Estimated by a model fitted to DFT

a film of cubic C(100) on hexagonal InN(10-10) was studied in ML-r2SCAN+rVV10, where its work of separation equals 2.89 J/m².
Fm-3m LaS(100) on Pm-3m ScAl3(111) was studied in ML-r2SCAN+rVV10, where its work of separation equals 1.34 J/m².
a film of tetragonal HfH2(112) on antifluorite Ir2P(111) was studied in ML-r2SCAN+rVV10, where its work of separation equals 3.35 J/m².
a film of fcc Ag(100) on MoSi2-type TaNi2(001) was studied in ML-r2SCAN+rVV10, where its work of separation equals 2.94 J/m².
a film of fcc Ag(111) on tetragonal Rb2HgO2(001) was studied in ML-r2SCAN+rVV10 (remark: this method failed a lab check: work of separation), where its work of separation equals 0.33 J/m².
P4mm PbTiO3(100) on P-3m1 SrZn2P2(0001) was studied in ML-r2SCAN+rVV10, where its work of separation equals 0.91 J/m².
a film of cubic NiMnSb(110) on orthorhombic TcP3(100) was studied in ML-r2SCAN+rVV10 (remark: this method failed a lab check: work of separation), where its work of separation equals 2.04 J/m².
a film of cubic Pd3Sn(110) on orthorhombic InVO4(010) was studied in ML-r2SCAN+rVV10 (remark: this method failed a lab check: work of separation), where its work of separation equals 1.32 J/m².
Within ML-r2SCAN+rVV10, a film of bcc Nb(110) on hexagonal AlN(11-20) (remark: this method failed a lab check: work of separation) is found to have a work of separation of 2.49 J/m².
a film of orthorhombic CrB(010) on WC-type MoP(10-11) was studied in ML-r2SCAN+rVV10, where its work of separation equals 4.53 J/m².
Fm-3m NaBr(100) on Fm-3m LaN(100) was studied in ML-r2SCAN+rVV10, where its work of separation equals 0.35 J/m².
Within ML-r2SCAN+rVV10, Pbca PdS2(001) on P21/c XeF4(10-2) is found to have a work of separation of 0.22 J/m².
a film of bcc Na(100) on tetragonal Ta2B(001) was studied in ML-r2SCAN+rVV10, where its work of separation equals 1.25 J/m².
a film of rutile IrO2(101) on hexagonal MgB2(10-11) was studied in ML-r2SCAN+rVV10, where its work of separation equals 3.66 J/m².
a film of tetragonal Ba2CaWO6(101) on tetragonal CuGaS2(101) was studied in ML-r2SCAN+rVV10, where its work of separation equals 0.89 J/m².
a film of hexagonal NiSb(10-11) on tetragonal BaSrTi2O6(110) [perovskite (100)] was studied in ML-r2SCAN+rVV10 (remark: this method failed a lab check: work of separation), where its work of separation equals 1.54 J/m².
a film of bcc Mo(100) on hexagonal SrAgP(10-14) was studied in ML-r2SCAN+rVV10 (remark: this method failed a lab check: work of separation), where its work of separation equals 2.46 J/m².
Within ML-r2SCAN+rVV10, P63/mmc TlInS2(0001) on Pnnm RuP2(010) is found to have a work of separation of 0.62 J/m².
a film of InSe(0001) [P6_3/mmc] on orthorhombic ScAlN2(010) [wurtzite (10-10)] was studied in ML-r2SCAN+rVV10, where its work of separation equals 0.67 J/m².
Within ML-r2SCAN+rVV10, Cu3Au(111) on TiSi2(111) (C54 structure) (remark: this method has passed no lab check, and failed one on pairs that react) is found to have a work of separation of 2.56 J/m².
R-3m Bi2Se3(0001) on R-3m Sb2Te2Se(0001) was studied in ML-r2SCAN+rVV10, where its work of separation equals 0.32 J/m².
a film of orthorhombic ThS2(001) on cubic C(111) was studied in ML-r2SCAN+rVV10, where its work of separation equals 2.52 J/m².
Pnma Ni3B(010) on Cmce Bi2TeO6(110) was studied in ML-r2SCAN+rVV10 (remark: this method failed a lab check: work of separation), where its work of separation equals 2.85 J/m².
a film of hexagonal Co(0001) on rhombohedral Sb2Te3(0001) was studied in ML-r2SCAN+rVV10 (remark: this method failed a lab check: work of separation), where its work of separation equals 1.31 J/m².